# Values estimated by a neural network for materials that may not exist (not first-principles results)

We ran ML-r2SCAN+rVV10 on h-BN monolayer on an Ag(111) electrode and found that its unrelaxed work of separation is 0.41 J/m².